Values estimated by a neural network for real and hypothetical materials (not first-principles results):

With ML-r2SCAN+U, we obtain for double perovskite Sm2CoMnO6 a formation energy of -2.84 eV/atom.
With ML-r2SCAN+rVV10, we obtain for Cs2 Ge1 Te3 [P21/c, No. 14] (temperature: 300) a mean lattice thermal conductivity with one isotope of each element at 300 K by the Boltzmann equation in r2SCAN of 0.240 W/(m K).
Calculations on amorphous 56.1SiO2–22K2O–22ZnO (mol%) with ML-r2SCAN with HSE06's shift (remark: a learned potential made the glass; this method failed a lab check) yield a predicted Tauc gap of 4.54 eV.
With ML-r2SCAN+rVV10, we obtain for the (100) Hf1 O4 Pb1 surface [I41/amd, No. 141] an ionization potential of 7.29 eV.